Learned estimates of DFT results for materials that may not exist

SnNb2O6 (space group R3m); ML-HSE06; estimated band gap with spin-orbit coupling 3.1 eV
LaY$_3$Ni$_8$Sb$_4$As$_4$ (space group R-3m); ML-r2SCAN; estimated band gap with spin-orbit coupling 0.0 eV
K20AlTe6Au3Se2 (space group P-3); ML-r2SCAN+rVV10; estimated band gap with spin-orbit coupling 0.6 eV
CuHfNS (space group R-3m); ML-PBE0; estimated band gap with spin-orbit coupling 2.2 eV